Estimated by a model fitted to DFT

At the ML-predicted r2SCAN+rVV10 level, AlAs (100) with a GeSe (001) overlayer shows a work of separation (WoS) of 1 J/m².
According to ML-predicted r2SCAN+rVV10, Ge (111) with a BeS (110) overlayer has a work of separation (WoS) of 0.8 J/m².
At the ML-predicted r2SCAN+rVV10 level, P63mc ZnO(11-20) on P63/mmc LiNbO2(0001) shows a work of separation (WoS) of 1.4 J/m².
According to ML-predicted r2SCAN+rVV10, P6/mmm YB2(10-11) on Pm-3m Ca3SnO(100) (remark: this method failed a lab check: work of separation) has a work of separation (WoS) of 1.3 J/m².
According to ML-predicted r2SCAN+rVV10, PrB$_6$ (111) with a Ni$_3$B (010) overlayer has a work of separation (WoS) of 3.6 J/m².
According to ML-predicted r2SCAN+rVV10, Cd$_2$GeAs$_4$ (001) with a Fe$_2$B (001) overlayer (remark: this method failed a lab check: work of separation) has a work of separation (WoS) of 1.7 J/m².
At the ML-predicted r2SCAN+rVV10 level, P-3m1 Co2AlSi2(0001) on Im-3m Li(110) shows a work of separation (WoS) of 2.5 J/m².
According to ML-predicted r2SCAN+rVV10, Mo$_3$Si (110) with a NbAu$_2$ (11$\bar{2}$0) overlayer has a work of separation (WoS) of 4.2 J/m².
At the ML-predicted r2SCAN+rVV10 level, LaGaO$_3$ (001) with a HfGe$_2$ (001) overlayer (remark: this method failed a lab check: work of separation) shows a work of separation (WoS) of 1.3 J/m².
According to ML-predicted r2SCAN+rVV10, ScB$_{12}$ (111) with a PdSb$_2$ (111) overlayer has a work of separation (WoS) of 2.9 J/m².
At the ML-predicted r2SCAN+rVV10 level, AlO$_2$H (100) with a SrGa$_4$ (103) overlayer (remark: this method failed a lab check: work of separation) shows a work of separation (WoS) of 0.4 J/m².
According to ML-predicted r2SCAN+rVV10, Cu$_6$Sn$_5$ (110) with a ZrNi$_3$ (10$\bar{1}$0) overlayer has a work of separation (WoS) of 3.3 J/m².